Predictions of a model fitted to DFT for known or invented materials

NiAsTaO6 (P42nm) was studied in ML-r2SCAN+U and HSE06, where its largest shear thickness coupling k2 equals 2.0 %.

Within ML-r2SCAN+rVV10, LiInF4 (P21/c) is found to have a predicted gap slope with log volume of -1.95 eV.

Within ML-r²SCAN, EuTm4Al2Si6 (P2/m) is found to have a width of hyperbolic range of 0.000 eV.

Ca2Ni3ZnSi4 (P-4m2) was studied in ML-r²SCAN, where its interband ε2 (3 eV) equals 8.7.

A vacancy on the selenium sublattice in CdGa4As4Se (R3m) (in the growth regime where the defect forms most readily) was studied in ML-r2SCAN+rVV10 with HSE06 band edges (remark: further charges may be stable), where its formation energy with Fermi level at valence band top (charge +2) equals 0.89 eV.

Sc2CuMo7S12 (P2/m) was studied in ML-r²SCAN, where its states at the Fermi level equals 0.430 per eV per atom.

Within ML-r²SCAN, KAuF6 (P-1) is found to have a bulk over shear modulus of 2.11.

Within ML-r²SCAN, BeGeSbP (Cc) is found to have a largest shear d of 2.35 pC/N.

V2Pd5Si5 (C2/m) was studied in ML-r2SCAN+rVV10, where its volume equals 14.0 Å³/atom.

Within ML-r²SCAN, Ni5Ir6Ga (Cmmm) is found to have a net moment of 0.309 μB/atom.

Within ML-r2SCAN+rVV10, LaAg4H20Pb28N3O18 (P21) is found to have a gap slope with pressure of -116 meV/GPa.

Ti3Br7I (Cm) was studied in ML-r2SCAN+U+rVV10, where its hole density of states mass equals 5.4 m_e.

GeV2Cl6 (Cc) was studied in ML-r²SCAN, where its electron polaron mass equals 4.2 m_e.

Within ML-HSE, a carbon atom occupying an oxygen lattice site in ZnMoO4 (I41/a) (remark: further charges may be stable) is found to have a transition level below conduction band (0/-1) of 1.41 eV.

Within ML-r²SCAN, Sr3Ni4In4 (I-43m) is found to have a wavelength (dip in reflectance) of 486 nm.

Within ML-r2SCAN shifted to the HSE06 gap, In2TaO4(AsO4) (I-4m2) is found to have a refractive index at long wavelengths of 1.93.